Estimates from a network trained on simulations for possibly hypothetical materials (not first-principles results).

According to ML-r2SCAN, largely disordered TlZn in contact with ZrO₂, interfacial oxygen 7 nm⁻² (remark: a learned potential made the glass) has a work of separation with slabs frozen at the interface geometry of 3.09 J m⁻².

According to ML-r2SCAN, In3Al on amorphous HfO2 (remark: a learned potential made the glass) has a work of separation with slabs frozen at the interface geometry of 0.96 J m⁻².

At the ML-r2SCAN level, largely disordered RhLa on amorphous ZrO2 (remark: a learned potential made the glass) shows a work of separation with slabs frozen at the interface geometry of 3.92 J m⁻².

At the ML-r2SCAN level, Nb₃In in contact with HfO₂ (remark: a learned potential made the glass) shows a work of separation with slabs frozen at the interface geometry of 1.45 J m⁻².